A fitted model's guesses for real and hypothetical materials.

ML-r2SCAN run on TiRuAl₂ (F4̄3m) finished: bulk modulus = 172 GPa
an ML model of a learned potential run on amorphous Si87La13 oxynitride with 10% N finished: density = 2.9 g/cm³
ML-r²SCAN+rVV10 run on Ga₆H₈N₆ (C2/c) finished: electron effective mass = 0.5 m_e
ML-r2SCAN run on Ti3Pt4Al5 (Pmmm) finished: bulk modulus = 169 GPa
ML-r²SCAN with HSE06 band edges run on tantalum monoboride on top of 4H-SiC(0001) (remark: this method failed a lab check) finished: electron barrier = 1.3 eV
ML-r²SCAN with HSE06's shift run on (HfO₂)₀.₆₅(SiO₂)₀.₂₇(MgO)₀.₀₈ glass (remark: a learned potential made the glass; this method failed a lab check) finished: estimated Tauc gap = 5.8 eV
ML-r²SCAN on a learned potential's paths run on SrMgZnSb₂ (P1̄), interstitial strontium (Srᵢ) diffusion, ion charge: 3, path: the easiest finished: migration barrier = 0.8 eV
ML-r²SCAN+rVV10 run on Na6Er13Os3Cl18 (Pnnm) finished: formation energy = -1.9 eV/atom
ML-r2SCAN run on Ga₈NiAu₂ (C2/m) finished: plasma frequency = 5.8 eV
ML-r²SCAN+D4 run on Na₂InRhS₄ (R3̄m), temperature: 300 finished: mean lattice thermal conductivity with one isotope of each element at 300 K by the Boltzmann equation in r2SCAN = 5 W/(m K)
an ML model of a dielectric-dependent hybrid + spin-orbit coupling run on Ba₀.₅Sr₀.₅Hf₀.₅Sn₀.₅O₃/barium titanate heterojunction on a (001) SrHf₀.₇₅Ti₀.₂₅O₃ substrate (remark: this method failed a lab check) finished: hole barrier from the first layer into the second = -1.0 eV
ML-r²SCAN+U run on CrVF5 (C2/c), (110) surface, from the bulk band edges finished: ionization potential = 5.7 eV